Estimates for ideal, clean interfaces

Task: estimate the ML-predicted r²SCAN+rVV10 result for Sb₂TeSe₂ (0001) [R3m]/SnO₂ (101) [P4₂/mnm].
Answer: work of separation 0.43 J/m²

Task: estimate the ML-predicted r²SCAN+rVV10 result for NbB (001) [Cmcm]/In (110) [I4/mmm].
Answer: work of separation 2.3 J/m²

Q: What does ML-predicted r²SCAN+rVV10 give for Ti₃InN (100) [Pm3̄m]/V₃B₄ (110) [Immm]?
A: The work of separation is 4.76 J/m².

Q: What does ML-predicted r²SCAN+rVV10 give for Al3Sc(111) on CdF2(111) (fluorite structure) (remark: this method failed a lab check: a work of adhesion's change between two substrates)?
A: The work of separation is 1.34 J/m².

Task: estimate the ML-predicted r²SCAN+rVV10 result for Hf₅Ge₃ (101̄0) [P6₃/mcm]/ZrSi₂ (021) [Cmcm].
Answer: work of separation 3.26 J/m²

Q: What does ML-predicted r²SCAN+rVV10 give for NaInS₂ (101̄4) [R3̄m]/MnSe (100) [Fm3̄m]?
A: The work of separation is 1.01 J/m².

Q: What does ML-predicted r²SCAN+rVV10 give for Pm-3m Pd3Sn(111) on Pnma LaGaO3(110) (remark: this method failed a lab check: work of separation)?
A: The work of separation is 0.88 J/m².

Task: estimate the ML-predicted r²SCAN+rVV10 result for TiAl (001) [P4/mmm]/Ti₃SiC₂ (101̄2) [P6₃/mmc].
Answer: work of separation 4.16 J/m²

Task: estimate the ML-predicted r²SCAN+rVV10 result for Fd-3m Co3O4(100) on R-3m Ba2NF(10-14).
Answer: work of separation 2.61 J/m²

Task: estimate the ML-predicted r²SCAN+rVV10 result for P6/mmm FeSn(10-10) on Fd-3m Si(100) (remark: this method failed a lab check: work of separation).
Answer: work of separation 2.12 J/m²

Q: What does ML-predicted r²SCAN+rVV10 give for P6/mmm MgB2(10-10) on Pbcn MgTe2O5(010) (remark: this method failed a lab check: work of separation)?
A: The work of separation is 1.58 J/m².

Q: What does ML-predicted r²SCAN+rVV10 give for Al (111)/rock salt-type HfC (001) (remark: this method has passed no lab check, and failed one on pairs that react)?
A: The work of separation is 2.33 J/m².

Q: What does ML-predicted r²SCAN+rVV10 give for Cu₂HgSiTe₄ (001) [I4̄2m]/CdZnTe₂ (112) [P4̄m2] [zincblende (110)]?
A: The work of separation is 0.34 J/m².

Q: What does ML-predicted r²SCAN+rVV10 give for SrS (100) [Fm3̄m]/LaSeF (101̄0) [P6₃/mmc]?
A: The work of separation is 0.68 J/m².

Q: What does ML-predicted r²SCAN+rVV10 give for Sn (100)/scheelite-type CaMoO₄ (112) (remark: this method failed a lab check: a work of adhesion's change between two substrates)?
A: The work of separation is 0.4 J/m².

Q: What does ML-predicted r²SCAN+rVV10 give for AuSn (101̄1) [P6₃/mmc]/DyH₂ (111) [Fm3̄m]?
A: The work of separation is 1.73 J/m².

Task: estimate the ML-predicted r²SCAN+rVV10 result for Sb₂Te (0001) [P3̄m1]/ZnS (111)B [F4̄3m] (remark: this method failed a lab check: work of separation).
Answer: work of separation 0.41 J/m²

Task: estimate the ML-predicted r²SCAN+rVV10 result for R-3m As(0001) on P-6m2 WN(10-10).
Answer: work of separation 0.51 J/m²

Task: estimate the ML-predicted r²SCAN+rVV10 result for Fd-3m MgCu2(111) on R-3m RbLaSe2(10-14) (remark: this method failed a lab check: work of separation).
Answer: work of separation 0.96 J/m²

Q: What does ML-predicted r²SCAN+rVV10 give for LiPd (101̄1) [P6̄m2]/SnO₂ (101) [P4₂/mnm] (remark: this method failed a lab check: work of separation)?
A: The work of separation is 2.56 J/m².

Q: What does ML-predicted r²SCAN+rVV10 give for Mo₂B (211) [I4/mcm]/Ti₃AlC (100) [Pm3̄m]?
A: The work of separation is 4.55 J/m².

Q: What does ML-predicted r²SCAN+rVV10 give for Cu₂CdGeSe₄ (001) [I4̄2m]/CdS (100) [F4̄3m]?
A: The work of separation is 1.09 J/m².

Q: What does ML-predicted r²SCAN+rVV10 give for KAuO₂ (001) [Pmmm]/ScPtSb (110) [F4̄3m]?
A: The work of separation is 0.29 J/m².

Q: What does ML-predicted r²SCAN+rVV10 give for ZrB₂ (0001) [P6/mmm]/LaZn (110) [Pm3̄m]?
A: The work of separation is 3.89 J/m².

Task: estimate the ML-predicted r²SCAN+rVV10 result for Y₂Si₂O₇ (110) [C2/m]/K₂MgH₄ (001) [I4/mmm].
Answer: work of separation 0.56 J/m²

Task: estimate the ML-predicted r²SCAN+rVV10 result for P21/c Pb2O3(100) on Pnma YCrO3(001).
Answer: work of separation 1.29 J/m²

Q: What does ML-predicted r²SCAN+rVV10 give for Cu (100) [Fm3̄m]/LuIr₂ (110) [Fd3̄m]?
A: The work of separation is 3.97 J/m².

Task: estimate the ML-predicted r²SCAN+rVV10 result for ZrNi₃ (101̄1) [P6₃/mmc]/Al (111) [Fm3̄m].
Answer: work of separation 4.48 J/m²

Task: estimate the ML-predicted r²SCAN+rVV10 result for Pbcn Mo2C(101) on P3121 BaZnO2(10-10) (remark: this method failed a lab check: work of separation).
Answer: work of separation 2.88 J/m²

Task: estimate the ML-predicted r²SCAN+rVV10 result for PdCoO₂ (0001) [R3̄m]/BeSe (111)A [F4̄3m] (remark: this method failed a lab check: work of separation).
Answer: work of separation 2.45 J/m²

Q: What does ML-predicted r²SCAN+rVV10 give for Ti₃Al (101̄0) [P6₃/mmc]/Fe (111) [Im3̄m]?
A: The work of separation is 4.54 J/m².

Q: What does ML-predicted r²SCAN+rVV10 give for YGe (010) [Cmcm]/HoHg (110) [Pm3̄m]?
A: The work of separation is 1.95 J/m².